Machine-learning estimates, not calculations

* R-3 Ba2BiSbO6(01-12) on Pm-3m CsPbBr3(100): ML-predicted r2SCAN+rVV10 work of separation 0.97 J/m²